| Compound | Method | Remark | Conduction band offset of Ge0.9375Sn0.0625 with respect to GaAs0.0625Sb0.9375 [eV] |
|---|---|---|---|
| GaAsSb (Sb fraction 0.9375)/GeSn (Sn fraction 0.0625) interface, strained to ZnS0.4Te0.6 (110) | ML-HSE06 with spin–orbit coupling | this method failed a lab check | -0.53 |